| Compound | Space group | Theory | Remark | Result |
|---|---|---|---|---|
| bilayer ZrTe5 | - | ML-r2SCAN+rVV10 | this method failed a lab check | ideal work of separation 0.27 J m⁻² |
| amorphous Al0.86Hf0.14O0.658N0.608 | - | ML-r2SCAN+rVV10 | a learned potential made the glass | material density 4.4 g/cm^3 |
| potassium neodymium beryllium telluride (KNdBeTe3) | P1, #1 | ML-r2SCAN | - | isotopically pure average lattice thermal conductivity at 300 K (r2SCAN, BTE) 0.8 W m⁻¹ K⁻¹ |
| GePd3Pt4 | I4/mmm, #139 | ML-r2SCAN | - | ωp 4.0 eV |